Estimates, from a fitted model

Columns: ML-estimated band-gap energy [electronvolts]; ML-estimated melting point [kelvins]; ML-estimated bulk modulus B [GPa]; ML-estimated atomic volume [Å³]; ML-estimated room-temperature thermal conductivity [W/(m K)]
Mg<sub>3</sub>Sb<sub>1.69</sub>Bi<sub>0.31</sub> | 0.47 1232 41.1 26 1.34
Ag<sub>0.94</sub>Na<sub>0.06</sub>SbS<sub>2</sub> | 1.8 774 28.4 23 0.455
Li<sub>3</sub>Ce<sub>0.2</sub>Pr<sub>0.8</sub>Sb<sub>2</sub> | 0.53 1383 44.7 22 1.63
NdYO3 | 5.4 2451 149 14.7 2.53
K<sub>2</sub>Fe<sub>3</sub>GeSe<sub>6</sub> | 1.0 1059 23.5 26 1.41
Mg<sub>0.95</sub>Mn<sub>0.05</sub>O | 5.6 2581 165 9.5 16.7
cesium hafnium bromide | 4.2 1123 12.6 36 0.54
K<sub>0.1</sub>Ga<sub>2</sub>Cu<sub>0.9</sub>Se<sub>4</sub> | 1.4 1202 43.5 24 1.99
Ba<sub>2</sub>MnRu<sub>0.6</sub>Re<sub>0.4</sub>O<sub>6</sub> | 0.66 1732 132 13.4 1.98
aluminum monoselenide | 2.3 1375 30.1 24 14.3
Ag<sub>2</sub>SnTe<sub>3</sub> | 0.23 830 36.0 32 0.57
ZnSc<sub>2</sub>S<sub>3.39</sub>Se<sub>0.61</sub> | 1.9 1701 81 21 2.93
Sn<sub>0.7</sub>Al<sub>0.3</sub>O<sub>2</sub> | 4.2 2015 219 10.9 32.3
Dy(GaS2)3 | 2.8 1348 54 22 1.20
BeGeAs2 | 1.4 1392 78 19.6 37.1
Ca2TeO | 3.4 1914 58 23 3.91